Calculated results with some random noise added

* monoclinic HfO2 [P21/c], indium on the hafnium site next to tin in place of one hafnium atom: approximate HSE06 charge-neutral pair binding energy 0.21 eV
* baddeleyite (ZrO2), Hf_Zr-Ti_Zr pair: approximate HSE06 charge-neutral pair binding energy 0.35 eV
* wurtzite GaN, nearest-neighbor pair of F at a N site and a C_N substitution: approximate HSE06 binding energy (positive if they attract) (C_N(0) + F_N(+2) → C_N–F_N(+2)) -0.27 eV
* silicon, 1NN complex of a single In atom replacing Si with interstitial Cr: approximate HSE06 E_B (neutral) 1.89 eV